Estimated by a model fitted to DFT

- tetragonal Pt2Si(100) deposited on tetragonal Si3Ge(210) [diamond structure (310)]: ML-estimated r²SCAN+rVV10 (remark: this method failed a lab check: work of separation) ideal work of separation 2.54 J m⁻²
- orthorhombic Sc2Te3(001) deposited on rhombohedral NaYS2(10-14): ML-estimated r²SCAN+rVV10 ideal work of separation 0.48 J m⁻²
- body-centered cubic Na(111) deposited on cubic YPt3(111): ML-estimated r²SCAN+rVV10 ideal work of separation 1.65 J m⁻²
- Pm-3m ScAl3(110) on P63/mmc MgMoN2(10-12): ML-estimated r²SCAN+rVV10 (remark: this method failed a lab check: work of separation) ideal work of separation 3.19 J m⁻²
- C11b TaNi2(001) deposited on hexagonal WB2(0001): ML-estimated r²SCAN+rVV10 ideal work of separation 5.29 J m⁻²
- marcasite-type NiSb2(110) deposited on tetragonal BaTiO3(110): ML-estimated r²SCAN+rVV10 (remark: this method failed a lab check: work of separation) ideal work of separation 0.81 J m⁻²
- orthorhombic Ba5Sb4(100) deposited on cubic RbCl(100): ML-estimated r²SCAN+rVV10 ideal work of separation 0.3 J m⁻²
- tetragonal ZnP2(001) deposited on rhombohedral GeTe(11-20): ML-estimated r²SCAN+rVV10 ideal work of separation 0.49 J m⁻²